# Learned estimates of DFT results for known or invented materials (not simulated directly)

When the Zr5Te6 (10-11)/LaP (100) interface is calculated with ML-r²SCAN+rVV10 with HSE06 band edges (remark: this method failed a lab check), the barrier height ΦBn is -0.41 eV.
When calcium triphosphide (CaP3) (Pbcm, No. 57) is calculated with ML-r²SCAN+rVV10 (remark: without LO-TO splitting), the highest Γ-point phonon frequency is 480 1/cm.
When amorphous Fe56Ti15B21Co8 is calculated with ML-r2SCAN meta-GGA (remark: a learned potential made the glass; the modulus is about 15% above a fully relaxed glass's), the Young's modulus (Y) is 167 GPa.
When the Sc2Pd(100) surface (Fd-3m, No. 227) is calculated with ML-r2SCAN meta-GGA, the surface energy is 1.49 J/m2.